formula, space group, case, theory, remark, result
C6H5Na2BrO5S, No. 14, -, ML-HSE, -, predicted band gap 4.60 eV
2L-VI2, -, -, ML-r2SCAN+rVV10, this method failed a lab check, work of separation 0.206 J/m²
amorphous Ta90N10 oxide, -, -, ML-r2SCAN+rVV10, a learned potential made the glass, Young's modulus 90 GPa
amorphous Hf43Sb32Al25 oxide, -, -, ML-r2SCAN with HSE06's shift, a learned potential made the glass; this method failed a lab check, predicted Tauc gap 4.28 eV
a-Hf0.57La0.43O1.53N0.17, -, -, ML-r2SCAN+rVV10, a learned potential made the glass, formation energy -3.54 eV/atom
P42/mnm SnO2(110) on an I4/mmm Ca4P2O(001) substrate, -, -, ML-r2SCAN+rVV10, this method failed a lab check, work of separation 1.34 J/m²
ordered Na0.75Li0.25N3, No. 89, "neutral lithium-site vacancy, μ_Li at the Li-rich limit", ML-r²SCAN, -, formation energy 3.86 eV
a-Si0.53Sr0.47O0.77N0.51, -, -, ML-HSE, a learned potential made the glass, predicted gap with tail states 3.63 eV
PdCu2ZrHf, No. 139, -, ML-r²SCAN, without LO-TO splitting, highest zone-center phonon 216 cm-1
Ru6Ga2Al2La, No. 99, -, ML-r²SCAN, -, bulk modulus 149 GPa
ZrOs2 on top of ZnTe(110), -, -, ML-r²SCAN, -, interface energy 0.83 J/m²
"crystalline Hf3AlN4 gate electrode on amorphous HfSiO4, with 7 O/nm² at the interface", -, -, ML-r²SCAN, a learned potential made the glass; this method failed a lab check, effective work function 4.42 eV
(001) NbTi2GaO8 surface, No. 10, -, ML-r²SCAN, -, ionization potential 7.85 eV
Sr3Si on amorphous HfSiO4, -, -, ML-r²SCAN, a learned potential made the glass, unrelaxed work of separation 2.57 J/m²
GaZnBaSe3, No. 11, -, ML-r2SCAN+rVV10, without LO-TO splitting, highest zone-center phonon 250 cm-1
Th3N4 (thorium(IV) nitride), No. 62, (100) surface plane, ML-r²SCAN, -, surface energy 1.19 J/m2